Surrogate-model predictions

Crystal & Space group & System & Theory & Result \\
\hline
gallium arsenide & - & lithium interstitial complexed with an arsenic-on-gallium antisite defect & estimated HSE06 & association energy (isolated defects minus complex) for As_Ga⁰ + Li_i⁺ -> (As_Ga-Li_i)⁺ 0.32 eV \\
quartz (silica) & P3221 & sodium interstitial complexed with a fluorine interstitial & ML-predicted HSE06 & association energy (isolated defects minus complex) for neutral pair from neutral constituents 6.76 eV \\
silicon & - & copper interstitial complexed with platinum at a substitutional site & estimated HSE06 & association energy (isolated defects minus complex) for Pt_Si⁰ + Cu_i⁺ -> (Pt_Si-Cu_i)⁺ 0.49 eV \\